These calculated values have been blurred a little, so none is exact.

Method: approximate r²SCAN; property: lowest calculated energy vs. the NN pair (charge +2, separation 3.79 Å); structure: a substitutional F impurity at the O site complexed with a substitutional Al impurity at the Zn site in zinc monoxide; value: -0.4 eV.
With exchange and correlation described by approximate r²SCAN, the lowest calculated energy vs. the NN pair (charge 0, separation 3.23 Å) for Al on Zn's site next to N on O's site in wurtzite ZnO (P63mc) is about 0.0 eV.
The approximate r²SCAN result for the lowest calculated energy vs. the NN pair (charge -2, separation 4.87 Å) of a substitutional N impurity at the O site complexed with a substitutional N impurity at the O site in cubic yttrium(III) oxide (No. 206) is -0.23 eV.
System: an As substitutional complexed with an As substitutional in germanium; functional: approximate r²SCAN; lowest calculated energy vs. the NN pair (charge +2, separation 4.01 Å): about -0.10 eV.
Question: For a substitutional S impurity at the N site complexed with a substitutional Ca impurity at the Ga site in gallium mononitride, what is the lowest calculated energy vs. the NN pair (charge 0, separation 3.73 Å) in approximate r²SCAN? Answer: about -0.11 eV.
The short answer is that the approximate r²SCAN lowest calculated energy vs. the NN pair (charge +2, separation 3.43 Å) for F on O's site next to Zr on Al's site in alpha-Al2O3 (R-3c) is about -0.36 eV.
